Output of a DFT surrogate:

Within ML-r2SCAN+rVV10, BL NaW₂O₂Br₆ (remark: this method failed a lab check) is found to have an energy per unit area required to separate the layers of 0.242 J/m2.
bilayer ZrTeS was studied in ML-r2SCAN+rVV10 (remark: this method failed a lab check), where its energy per unit area required to separate the layers equals 0.283 J/m2.
BL TaS₂Cl₂ was studied in ML-r2SCAN+rVV10 (remark: this method failed a lab check), where its energy per unit area required to separate the layers equals 0.228 J/m2.
BL VTe₂ was studied in ML-r2SCAN+rVV10 (remark: this method failed a lab check), where its energy per unit area required to separate the layers equals 0.361 J/m2.
Within ML-r2SCAN+rVV10, BL Al₂Ge₄O₁₁ (remark: this method failed a lab check) is found to have an energy per unit area required to separate the layers of 0.335 J/m2.
BL OsNCl was studied in ML-r2SCAN+rVV10 (remark: this method failed a lab check), where its energy per unit area required to separate the layers equals 0.301 J/m2.
Within ML-r2SCAN+rVV10, bilayer Sb2TeS2 (remark: this method failed a lab check) is found to have an energy per unit area required to separate the layers of 0.298 J/m2.
BL MgITe₃ was studied in ML-r2SCAN+rVV10 (remark: this method failed a lab check), where its energy per unit area required to separate the layers equals 0.277 J/m2.
BL MnI₂ was studied in ML-r2SCAN+rVV10 (remark: this method failed a lab check), where its energy per unit area required to separate the layers equals 0.198 J/m2.
BL GeCl₂ was studied in ML-r2SCAN+rVV10 (remark: this method failed a lab check), where its energy per unit area required to separate the layers equals 0.208 J/m2.
Within ML-r2SCAN+rVV10, bilayer BiPSe3 (remark: this method failed a lab check) is found to have an energy per unit area required to separate the layers of 0.273 J/m2.
BL PbBi₂Se₄ was studied in ML-r2SCAN+rVV10 (remark: this method failed a lab check), where its energy per unit area required to separate the layers equals 0.294 J/m2.
BL Na₂Pt(OH)₆ was studied in ML-r2SCAN+rVV10 (remark: this method failed a lab check), where its energy per unit area required to separate the layers equals 0.620 J/m2.
BL NiCl₃ was studied in ML-r2SCAN+rVV10 (remark: this method failed a lab check), where its energy per unit area required to separate the layers equals 0.229 J/m2.
bilayer FeCl2 was studied in ML-r2SCAN+rVV10 (remark: this method failed a lab check), where its energy per unit area required to separate the layers equals 0.207 J/m2.
bilayer Bi4S3Se3 was studied in ML-r2SCAN+rVV10 (remark: this method failed a lab check), where its energy per unit area required to separate the layers equals 0.286 J/m2.